Surrogate-model predictions

Formula, Case, Functional, Defect-pair binding energy for Lu_Zn(+1) + Mg_Ga(-1) → Lu_Zn–Mg_Ga(0) [eV]
"crystalline InGaZnO4, with Ga and Zn ordered in rows", Lu atom occupying a Zn site next to a Mg atom occupying a Ga site, estimated HSE06, 0.42